* amorphous Ge44Te39S17 (at.%): ML-r2SCAN with HSE06's shift (remark: a learned potential made the glass; this method failed a lab check) predicted Tauc gap energy ET 0.51 eV
* Al2Cu6B4Te9Se3 (space group C2): ML-PBEsol modulus of rigidity 35.4 GPa
* BaCrGaHSeF5 (space group Pm), vacancy on the Cr sublattice (V_Cr): ML-r2SCAN with HSE06 band edges (remark: further charges may be stable) ε(-/0) − Ev 1.34 eV
* InGeO3 (space group P-31m), N incorporated on the O sublattice (N_O): ML-r2SCAN with HSE06 band edges (remark: further charges may be stable) ε(-/0) − Ev 1.76 eV
* Ti2Cd15Se12S7 (space group P3m1): ML-r2SCAN+rVV10 ΔEf -0.78 eV atom⁻¹
* MoSe2 (0001) (P63/mmc) covered by Ca2V2O7 (001) (P-1): ML-r2SCAN+rVV10 with HSE06 band edges valence band step from MoSe2 to Ca2V2O7 -2.45 eV
* LaAc5As6 (space group C2/m): ML-r2SCAN+rVV10 electron effective mass m* 0.205 m0
* SrGa12O19 (space group P63mc): ML-HSE06 high-frequency dielectric constant ε∞ 3.69